Machine-learning estimates, not calculations

{"compound": "4H-SiC", "system": "Si-site Al next to C-site Mg", "method": "ML-predicted HSE06 hybrid DFT", "binding energy (positive if they attract) (Al_Si(-1) + Mg_C(-1) → Al_Si–Mg_C(-2)) [eV]": -0.31}
{"compound": "beta-Ga2O3", "space_group": "No. 12", "system": "Ga-site Be next to Ga-site Sb", "method": "ML-HSE06 hybrid DFT", "remark": "shallow levels aren't counted", "transition level above valence band (+2/+1) [eV]": 0.41}
{"compound": "ordered Hf0.5Zr0.5O2", "space_group": "No. 7", "system": "Hf-site Fe next to Hf-site Sc, ordered arrangement of the alloy atoms", "method": "ML-HSE06 hybrid DFT", "remark": "shallow levels aren't counted", "transition level above valence band (+1/0) [eV]": 0.74}
{"compound": "tungstenite (WS2)", "space_group": "No. 194", "system": "W-site Al next to W-site Al", "method": "ML-HSE06 hybrid DFT", "remark": "shallow levels aren't counted", "transition level above valence band (-3/-4) [eV]": 1.3}
{"compound": "wurtzite AlN", "space_group": "P63mc", "system": "Na on Al's site next to S on N's site", "method": "ML-predicted HSE06 hybrid DFT", "binding energy (positive if they attract) (Na_Al(-2) + S_N(+1) → Na_Al–S_N(-1)) [eV]": 1.45}
{"compound": "B1 MgO", "system": "Mg-site As next to Mg-site Sc", "method": "ML-estimated HSE06 hybrid DFT", "binding energy (positive if they attract) (between neutral defects) [eV]": 2.25}
{"compound": "zinc-blende InP", "space_group": "F-43m", "system": "Lu on In's site next to interstitial Cu", "method": "ML-predicted HSE06 hybrid DFT", "binding energy (positive if they attract) (Lu_In(0) + Cu_i(+1) → Lu_In–Cu_i(+1)) [eV]": 0.1}
{"compound": "SnO", "space_group": "P4/nmm", "system": "N migration by the interstitial mechanism, tetragonal, charge 0", "method": "ML-estimated r2SCAN meta-GGA", "migration barrier [eV]": 1.3}
{"compound": "cubic In2O3", "system": "O-site N next to In-site P", "method": "ML-estimated HSE06 hybrid DFT", "binding energy (positive if they attract) (Fermi level at mid-gap) [eV]": 0.75}
{"compound": "InGaZnO4", "space_group": "No. 10", "system": "Ga-site La next to a K interstitial defect, ordered arrangement of the alloy atoms", "method": "surrogate HSE06 hybrid DFT", "binding energy (positive if they attract) (La_Ga(0) + K_i(+1) → La_Ga–K_i(+1)) [eV]": 0.16}
{"compound": "cubic diamond (C)", "system": "substitutional P atom next to a Cr interstitial defect", "method": "surrogate HSE06 hybrid DFT", "remark": "shallow levels aren't counted", "transition level below conduction band (+1/0) [eV]": 2.04}
{"compound": "α-Ge", "system": "substitutional Bi atom next to a Fe interstitial defect", "method": "ML-predicted HSE06 hybrid DFT", "binding energy (positive if they attract) (Fermi level at the valence band's top) [eV]": -0.25}